Predictions of a model fitted to DFT for materials that may not exist (not calculations):

Calculations on SiTeI2 in Pna21 with ML-optB86b-vdW yield a predicted bandgap energy of 1.99 eV.
Calculations on Zn3SbTe2 in Cmc21 with ML-r2SCAN+rVV10 yield a formation energy per atom of -0.28 eV per atom.
With ML-r2SCAN+rVV10, we obtain for Y(10-10)/1L SnSe2 an unrelaxed work of separation W_sep of 7.53 J/m2.
Calculations on Fm-3m CdO(100) on P63mc GaN(11-20) with ML-r2SCAN+rVV10 with HSE06 band edges yield a valence band offset ΔE_v (positive if lower in the substrate) of -0.72 eV.
With ML-HSE06, we obtain for Ba on K's site in K2AuP in Cmcm (remark: further charges may be stable) a donor level (0/+1) above E_v of 1.47 eV.
With ML-r2SCAN, we obtain for the barium strontium indium oxide Ba2SrIn2O6 in I4/mmm a predicted bandgap energy of 1.36 eV.
With ML-r2SCAN+rVV10, we obtain for stannite Cu2ZnGeTe4 a direction-averaged coefficient of linear thermal expansion (CLTE) at 300 K of 9.5 ppm/°C.
Calculations on KTaO3/CaHf0.25Sn0.75O3 on Ba0.5Sr0.5TiO3(001) with an ML model of a dielectric-dependent hybrid + spin-orbit coupling (remark: this method failed a lab check) yield a conduction band offset ΔE_c (positive if lower in the first layer) of 1.44 eV.